Machine-learning estimates, not calculations

Task: estimate the estimated DFT-HSE06 result for the Si_Ti–Ti_O pair in rutile (titanium(IV) oxide) (remark: shallow levels aren't counted).
Answer: charge-state transition level (6+/4+) referenced to the VBM 1.82 eV

Q: What does ML-estimated DFT-HSE06 give for Pd on Si's site next to interstitial Li in diamond cubic Si [Fd-3m] (remark: shallow levels aren't counted)?
A: The charge-state transition level (+/0) referenced to the VBM is 0.49 eV.

Q: What does ML-predicted DFT-HSE06 give for the As_S–H_i pair in cubic zinc(II) sulfide?
A: The binding energy for neutral pair from neutral constituents (energy released on pairing) is 3.17 eV.

Task: estimate the surrogate DFT-HSE06 result for the Fe_B–Re_B pair in h-boron nitride (remark: shallow levels aren't counted).
Answer: charge-state transition level (2+/+) under the CBM 4.51 eV